Predictions of a model fitted to DFT for materials that may not exist:

| compound | theory | result |
|---|---|---|
| Pnma BaBr2(001) on P42/ncm AuBr(001) | ML-r²SCAN+rVV10 with HSE06 band edges | E_v(BaBr2) - E_v(AuBr) -0.67 eV |
| P3121 BeF2(10-10) on P-4m2 InGaP2(112) [zincblende (110)] | ML-r²SCAN+rVV10 with HSE06 band edges | E_v(BeF2) - E_v(InGaP2) -6.18 eV |